Estimates for ideal, clean interfaces

crystal	functional	remark	result
cubic ScSb (100)/cubic Laves phase YRh2 (100) stack	surrogate r²SCAN+rVV10	-	work of separation per unit area 2.2 J/m²
Sr(111) on IrSi(011) (MnP structure)	surrogate r²SCAN+rVV10	this method has passed no lab check, and failed one on pairs that react	interface separation energy 2.4 J/m²
P63/mmc Mg(0001) on R-3m Ge4As2Te7(0001)	surrogate r²SCAN+rVV10	this method failed a lab check: work of separation	work of separation per unit area 0.6 J/m²
hexagonal Ti2GaC (0001)/B2 NdCd (111) stack	surrogate r²SCAN+rVV10	-	work of separation per unit area 3 J/m²
tetragonal Hf2Si (101)/tetragonal BPO4 (100) stack	surrogate r²SCAN+rVV10	this method failed a lab check: work of separation	work of separation per unit area 0.9 J/m²
Fd-3m ZnGa2O4(100) on I4mm Pb2ZrTiO6(110) [perovskite (100)]	surrogate r²SCAN+rVV10	-	work of separation per unit area 2.2 J/m²
cubic LaPt2 (110)/orthorhombic Ni2Si (100) stack	surrogate r²SCAN+rVV10	-	work of separation per unit area 3 J/m²
C2/c Lu2SiO5(10-1) on Fm-3m KCl(100)	surrogate r²SCAN+rVV10	-	work of separation per unit area 0.7 J/m²
P4/mmm TiAlN2(110) [rock salt (100)] on Fm-3m RbCl(100)	surrogate r²SCAN+rVV10	this method failed a lab check: work of separation	work of separation per unit area 0.4 J/m²
P6/mmm YCo5(10-10) on P4/mbm Mo3B2(100)	surrogate r²SCAN+rVV10	-	work of separation per unit area 5.2 J/m²
cubic ScSe (100)/cubic TiW (111) [bcc (111)] stack	surrogate r²SCAN+rVV10	-	work of separation per unit area 2.1 J/m²
orthorhombic CuSbS2 (001)/cubic perovskite RbGeI3 (100) stack	surrogate r²SCAN+rVV10	-	work of separation per unit area 0.3 J/m²
tetragonal K2PtCl4 (201)/high-temperature BaSiO3 (001) stack	surrogate r²SCAN+rVV10	-	work of separation per unit area 0.3 J/m²
rutile-type IrO2 (100)/cubic K2O (110) stack	surrogate r²SCAN+rVV10	this method failed a lab check: work of separation	work of separation per unit area 2.1 J/m²
orthorhombic CoB (001)/rhombohedral RbYS2 (0001) stack	surrogate r²SCAN+rVV10	this method failed a lab check: work of separation	work of separation per unit area 0.4 J/m²
4H-type SiC (11−20)/CoAl (110) interface	surrogate r²SCAN+rVV10	this method failed its lab check	interface separation energy 3.1 J/m²
monoclinic ZnSiO3 (100)/orthorhombic BaCO3 (100) stack	surrogate r²SCAN+rVV10	-	work of separation per unit area 1 J/m²
rhombohedral KDyS2 (0001)/hexagonal InN (0001)A stack	surrogate r²SCAN+rVV10	-	work of separation per unit area 0.6 J/m²
Im-3m W(110) on Fdd2 Ag2O3(010)	surrogate r²SCAN+rVV10	this method failed a lab check: work of separation	work of separation per unit area 8.6 J/m²
hexagonal MoC (11-20)/cubic perovskite KMgH3 (110) stack	surrogate r²SCAN+rVV10	this method failed a lab check: work of separation	work of separation per unit area 1.6 J/m²
monoclinic NdPO4 (010)/tetragonal SnO (001) stack	surrogate r²SCAN+rVV10	-	work of separation per unit area 0.3 J/m²
hexagonal close-packed Lu (10-11)/orthorhombic Cu3Sn (100) stack	surrogate r²SCAN+rVV10	-	work of separation per unit area 2.9 J/m²
body-centered cubic Nb (110)/matlockite-type NdOCl (001) stack	surrogate r²SCAN+rVV10	this method failed a lab check: work of separation	work of separation per unit area 0.8 J/m²
cubic Laves phase PrMg2 (100)/cation-ordered rock-salt Li3NbO4 (100) stack	surrogate r²SCAN+rVV10	this method failed a lab check: work of separation	work of separation per unit area 1.1 J/m²
body-centered cubic V (100)/monoclinic MgWO4 (010) stack	surrogate r²SCAN+rVV10	this method failed a lab check: work of separation	work of separation per unit area 1.9 J/m²
Pm-3m Ti3InN(110) on P63/mmc MnSb(10-10)	surrogate r²SCAN+rVV10	-	work of separation per unit area 3.1 J/m²
WO2 (100)/Sr (111) interface	surrogate r²SCAN+rVV10	this method has passed no lab check, and failed one on pairs that react	interface separation energy 1.7 J/m²
cubic LaMg (110)/orthorhombic Hf3AlN (001) stack	surrogate r²SCAN+rVV10	-	work of separation per unit area 2.2 J/m²
P63/mmc Cd(0001) on Pnnm Bi2O2S(021)	surrogate r²SCAN+rVV10	this method failed a lab check: work of separation	work of separation per unit area 0.5 J/m²
BaWO4 (101)/La (001) interface	surrogate r²SCAN+rVV10	this method failed a lab check: a work of adhesion's change between two substrates	interface separation energy 0.8 J/m²
R-3m RbSmO2(0001) on P-3m1 MgO2H2(0001)	surrogate r²SCAN+rVV10	-	work of separation per unit area 0.2 J/m²
trigonal Ta2C (0001)/orthorhombic RuGa2 (001) stack	surrogate r²SCAN+rVV10	this method failed a lab check: work of separation	work of separation per unit area 4.7 J/m²